Predictions of a model fitted to DFT for known or invented materials

Formula  Space group  Method  Estimated energy gap [eV]
RuRhPt2  P4mm  ML-r²SCAN  0.00